| Crystal | Symmetry | Theory | ω_p [eV] |
|---|---|---|---|
| Ta4PtZn2 | Cmmm | ML-r2SCAN | 4.16 |